Crystal & Symmetry & Functional & Predicted least direct gap [eV] \\
\hline
HgNpCaCl$_{6}$ & P312, No. 149 & ML-HSE06 & 1.95 \\
BaAgScTe2S & Cmcm & ML-HSE06 & 1.54 \\
HfSn2SeS3 & Pnma & ML-r²SCAN+rVV10 & 1.06 \\
LiNi$_{3}$(CrO$_{4}$)$_{2}$ & P$\bar{1}$, No. 2 & ML-r²SCAN+U & 0.42 \\
RbY$_{2}$AsS$_{2}$ & P$\bar{3}$m1, No. 164 & ML-HSE06 & 2.13 \\
Cu$_{2}$HgGeS$_{4}$ & I$\bar{4}$, No. 82 & ML-r²SCAN & 0.34 \\
Co$_{6}$S$_{2}$N$_{9}$O & P$\bar{1}$, No. 2 & ML-r²SCAN & 0.49 \\
Ni2Pd(OH)6 & P21/c & ML-HSE06 & 3.31 \\
Rb2ZrBr6 & R-3 & ML-HSE06 & 3.93 \\
Ga$_{2}$GeS$_{4}$ & Cccm, No. 66 & ML-HSE06 & 2.88 \\
TlScIn$_{2}$Cl$_{6}$ & R$\bar{3}$, No. 148 & ML-r²SCAN+rVV10 & 3.18 \\
Ra$_{3}$Se$_{2}$MoO$_{9}$ & P6$_{3}$/mmc, No. 194 & ML-HSE06 & 2.40 \\